ML-r2SCAN meta-GGA gives Ga7Li5N2O10 (R-3c) a shear modulus of 76 GPa.
ML-r2SCAN meta-GGA gives N5Si3Ti2 (C2/m) a shear modulus of 101 GPa.
ML-r2SCAN meta-GGA gives InZn2Zr2 (Cmmm) a shear modulus of 64 GPa.
ML-r²SCAN+rVV10 gives Ca4SnTe5 (I4/m) a shear modulus of 26.4 GPa.